Rb10Tl5V3Cd2F30 [P2_1, No. 4] | ML-HSE06 | reflectance below the gap 0.0461
Ta5NbHf4 [P4/mmm] | ML-r²SCAN | lowest plasma frequency 3.65 eV
K6LaBiPd3Pt [P2_1, No. 4] | ML-r2SCAN+rVV10 | formation energy with spin-orbit coupling -0.35 eV/atom
cobalt nickel silicide CoNiSi [Pnma, No. 62] | ML-r²SCAN | universal anisotropy index 0.51
barium orthogermanate [Pnma, No. 62] | ML-r²SCAN | electronic polarisability 13.1 Å³ per formula unit
Zr4H4P6O2 [P2, No. 3] | ML-r2SCAN+rVV10 shifted to the HSE06 gap | predicted onset above band gap 0.361 eV
cobalt iron sulfide CoFe2S4 [Fd-3m, No. 227] | ML-r²SCAN | predicted band gap with spin-orbit coupling 0.00 eV
Y3OPS2 [C2/m, No. 12], sulfur antisite on the phosphorus site (S_P), growth conditions giving the lowest defect formation energy | ML-r2SCAN with HSE06 band edges (remark: further charges may be stable) | formation energy with Fermi level at valence band top (charge 0) 0.47 eV